Estimated by a model fitted to DFT

{"formula": "cubic TbMg (100) on rhombohedral La2GeI2 (0001)", "xc": "estimated r2SCAN+rVV10", "remark": "this method failed a lab check: work of separation", "work of separation [J/m²]": 0.93}
{"formula": "P-3m1 TiTe2(0001) on P63/mmc Ti(0001)", "xc": "estimated r2SCAN+rVV10", "work of separation [J/m²]": 2.12}